Estimated by a model fitted to DFT

compound  symmetry  system  functional  remark  result
4H-SiC  -  V_C vacancy beside Na on the C site  ML-predicted HSE06  shallow levels aren't counted  thermodynamic +3/+2 level above the valence band 0.36 eV
HfZrO4  Pc  nearest-neighbour pair of I on the O sublattice and the S-on-O substitution, an ordered alloy  surrogate HSE06  shallow levels aren't counted  -1/-2 level, VBM-referenced 5.51 eV
α-Al2O3  R-3c  silicon-on-aluminum substitution neighboring vanadium in an interstitial position  surrogate HSE06 hybrid DFT  shallow levels aren't counted  (-2/-3) level relative to the valence band maximum 7.97 eV
monoclinic HfO2  -  substitutional I on the O site directly beside the V_O defect  ML-predicted HSE06  shallow levels aren't counted  E(+5/+3) − E_VBM 0.59 eV
cubic BN  -  Cl replacing a N atom paired with Ti replacing a B atom  ML-estimated HSE06  shallow levels aren't counted  0/-1 thermodynamic level (from VBM) 5.53 eV